Output of a DFT surrogate for possibly hypothetical materials.

La$_{30}$Mg$_{8}$In$_{5}$Rh (P4/mmm)
functional: ML-r2SCAN meta-GGA
maximum plasma frequency: 2.17 eV

NbFe6Ge (P-6m2)
functional: ML-r2SCAN meta-GGA
maximum plasma frequency: 3.23 eV

HfZr$_{2}$VCu$_{2}$ (I4mm)
functional: ML-r2SCAN meta-GGA
maximum plasma frequency: 3.03 eV

Ni$_{7}$SnSi$_{2}$ (I4/mmm)
functional: ML-r2SCAN meta-GGA
maximum plasma frequency: 4.55 eV